Estimates from a network trained on simulations for real and hypothetical materials (not first-principles results):

ML-r2SCAN+rVV10 with HSE06 band edges gives Pna21 MgSiN2(010) on P42/nmc ZrO2(101) a valence band discontinuity ΔE_v (positive if higher in the film) of 1.50 eV.